ML-r²SCAN predicts that a-Al0.56Si0.36Sr0.08O1.3N0.23 (remark: a learned potential made the glass) has an estimated band gap Eg including band-tail states of 3.59 eV.